Machine-learning estimates, not calculations

La(111) on HfSiO4(101) (zircon structure)
functional: ML-r2SCAN+rVV10
remark: this method failed a lab check: a work of adhesion's change between two substrates
ideal work of separation (W_sep): 1.9 J m⁻²

YAg(110) on a TbZn(111) substrate
functional: ML-r2SCAN+rVV10
separation work: 2.2 J m⁻²

Fm-3m Pb(111) on Im-3m Na(110)
functional: ML-r2SCAN+rVV10
separation work: 0.8 J m⁻²

Pnma Ni2Ge(100) on I4/mmm Mn2Au(001)
functional: ML-r2SCAN+rVV10
separation work: 3.2 J m⁻²